Surrogate-model predictions for real and hypothetical materials (not simulated directly).

Zn9SnS10 (C2, monoclinic), (101) facet
functional: ML-DFT (r2SCAN)
E_surf: 0.42 J/m2

Er2Fe3Al (R-3m), (10-17) surface
functional: ML-DFT (r2SCAN)
E_surf: 1.65 J/m2

Na2MnGe (Fm-3m), (211) surface
functional: ML-DFT (r2SCAN)
E_surf: 0.44 J/m2

Pt2ZnSn (P6_3/mmc, hexagonal), (10-10) facet
functional: ML-DFT (r2SCAN)
E_surf: 1.12 J/m2

ScIn3Bi2O7 (R3m, rhombohedral), (01-15) facet
functional: ML-DFT (r2SCAN)
E_surf: 0.56 J/m2

Sc2NbCo5B2 (Amm2, orthorhombic), (001) facet
functional: ML-DFT (r2SCAN)
E_surf: 2.49 J/m2

Hf2B2C (R-3m, rhombohedral), (0001) facet
functional: ML-DFT (r2SCAN)
E_surf: 3.24 J/m2

MgAg6Al2 (P4_2/mnm, tetragonal), (110) facet
functional: ML-DFT (r2SCAN)
E_surf: 0.97 J/m2

Mg3SnTe4 (Pmm2, orthorhombic), (121) facet
functional: ML-r2SCAN+rVV10
E_surf: 0.39 J/m2

Y3S4 (I-43d), (110) surface
functional: ML-DFT (r2SCAN)
E_surf: 0.70 J/m2

IrGe2 (Cmcm, orthorhombic), (112) facet
functional: ML-DFT (r2SCAN)
E_surf: 1.18 J/m2

Mn2LaAu3 (Cmcm, orthorhombic), (110) facet
functional: ML-DFT-PBEsol
E_surf: 1.14 J/m2